Properties predicted by machine learning for known or invented materials (not first-principles results)

Calculations on the (101) surface plane of copper zinc germanium selenide (Cu<sub>2</sub>ZnGeSe<sub>4</sub>) (space group I-42m, No. 121) (from the bulk band edges) with ML-r²SCAN yield an ionization potential of 5.18 eV.
With ML-r2SCAN+U, we obtain for TaPWBr<sub>3</sub>O<sub>5</sub> (space group P1, No. 1) (remark: without LO-TO splitting) a highest zone-center phonon frequency of 1160 cm⁻¹.
With ML-r²SCAN, we obtain for As/C site exchange in ScTlInAsC<sub>12</sub> (space group P6<sub>3</sub>mc, No. 186) (charge: 0) an energy to exchange two nearby atoms of 2.31 eV.
Calculations on a Sb<sub>2</sub>GaGe<sub>3</sub>(113) slab (space group Fmmm, No. 69) with ML-GGA-PBEsol yield a surface energy of 0.63 J/m².
Calculations on Al<sub>2</sub>Te<sub>2</sub>O<sub>7</sub> (space group P2/c, No. 13) with ML-DD-RSH-CAM with spin-orbit coupling yield an estimated band gap of 5.49 eV.
With ML-r²SCAN, we obtain for CaHoFe<sub>3</sub>Co<sub>3</sub>B<sub>4</sub> (space group P6/mmm, No. 191) a shear modulus of 103 GPa.
With ML-HSE, we obtain for Ba<sub>2</sub>Sn<sub>3</sub>S<sub>8</sub> (space group R-3m, No. 166) a static dielectric constant of 11.5.
Calculations on the In<sub>0.6875</sub>Ga<sub>0.3125</sub>As<sub>0.5</sub>P<sub>0.5</sub>/AlSb heterojunction grown on InP(001) with ML-HSE06 with spin–orbit coupling (remark: this method failed a lab check) yield an electron barrier from the first layer into the second of 0.73 eV.
With ML-r²SCAN, we obtain for a Sc<sub>8</sub>TiN<sub>3</sub>(0001) slab (space group R-3m, No. 166) a surface energy of 1.39 J/m².
Calculations on melt-quenched amorphous Ge<sub>70</sub>Ag<sub>12</sub>S<sub>10</sub>Se<sub>8</sub> with ML-r2SCAN+rVV10 (remark: a learned potential made the glass) yield a formation energy of 0.11 eV/atom.
Calculations on interstitial H in ZnCO3 (space group R-3c) with ML-r2SCAN with HSE06 band edges (remark: further charges may be stable) yield a transition level above valence band (0/-1) of 3.63 eV.
With ML-r2SCAN+rVV10, we obtain for Nb<sub>2</sub>CCl<sub>2</sub> (space group P-3m1, No. 164) a shear modulus of 33.5 GPa.